Properties predicted by machine learning for known or invented materials:

We ran ML-r2SCAN on BaSr2MgSi2O8 (P-3m1) and found that its conduction-band effective mass parallel to the ab plane is 0.44 mₑ.
We ran ML-r2SCAN on LiSi2O3N (P6322) and found that its conduction-band effective mass parallel to the ab plane is 0.51 mₑ.
We ran ML-r2SCAN on AsCaO8PTh (I-4m2) and found that its conduction-band effective mass parallel to the ab plane is 0.69 mₑ.
When Br9Cd2Cs3Sn (P-3m1) is calculated with ML-r²SCAN+rVV10, the conduction-band effective mass parallel to the ab plane is 0.243 mₑ.
When Br6InTl (R-3m) is calculated with ML-r²SCAN+U, the conduction-band effective mass parallel to the ab plane is 0.44 mₑ.
When BiRb2SbSi2 (P3m1) is calculated with ML-r²SCAN+rVV10, the conduction-band effective mass parallel to the ab plane is 0.265 mₑ.
We ran ML-r2SCAN on lithium calcium hexafluoroaluminate (LiCAF) and found that its conduction-band effective mass parallel to the ab plane is 0.60 mₑ.
When Cs2NaInCl6 (cesium sodium indium chloride) (R-3m) is calculated with ML-r²SCAN+rVV10, the conduction-band effective mass parallel to the ab plane is 0.61 mₑ.
We ran ML-r2SCAN on ZnY4Si3O13 (P63) and found that its conduction-band effective mass parallel to the ab plane is 0.76 mₑ.
When C3O6Sc2 (R-3c) is calculated with ML-r2SCAN, the conduction-band effective mass parallel to the ab plane is 3.6 mₑ.
When F8Li2ZnZr (I-4) is calculated with ML-r2SCAN, the conduction-band effective mass parallel to the ab plane is 20.2 mₑ.
We ran ML-r2SCAN on AgSbMoO6 (P-31c) and found that its conduction-band effective mass parallel to the ab plane is 0.56 mₑ.
We ran ML-r2SCAN on CdZn(SeCN)4 (zinc cadmium selenocyanate) (I-4) and found that its conduction-band effective mass parallel to the ab plane is 1.52 mₑ.
We ran ML-r²SCAN+rVV10 on In(NO3)3 (R-3) and found that its conduction-band effective mass parallel to the ab plane is 6.0 mₑ.
When Cd5FO12P3 (P63/m) is calculated with ML-r2SCAN, the conduction-band effective mass parallel to the ab plane is 0.38 mₑ.
When IInLi2O6 (R3) is calculated with ML-r2SCAN, the conduction-band effective mass parallel to the ab plane is 0.45 mₑ.
We ran ML-r2SCAN on F6InNb (R-3) and found that its conduction-band effective mass parallel to the ab plane is 10.2 mₑ.
When H6LiMgRa (P3m1) is calculated with ML-r²SCAN+rVV10, the conduction-band effective mass parallel to the ab plane is 0.77 mₑ.
When Br7Rb2Sn2Tl (I4/mmm) is calculated with ML-r²SCAN+rVV10, the conduction-band effective mass parallel to the ab plane is 0.184 mₑ.
We ran ML-r2SCAN on Cd2InO6U (R3) and found that its conduction-band effective mass parallel to the ab plane is 0.43 mₑ.
When BiO6RhTe (P-31c) is calculated with ML-r2SCAN, the conduction-band effective mass parallel to the ab plane is 0.88 mₑ.
When As4INaO6 (P6/mmm) is calculated with ML-r²SCAN+rVV10, the conduction-band effective mass parallel to the ab plane is 0.46 mₑ.
When AsBaBeH (P63mc) is calculated with ML-r2SCAN, the conduction-band effective mass parallel to the ab plane is 0.43 mₑ.
We ran ML-r2SCAN on IMgO6Y (P312) and found that its conduction-band effective mass parallel to the ab plane is 0.66 mₑ.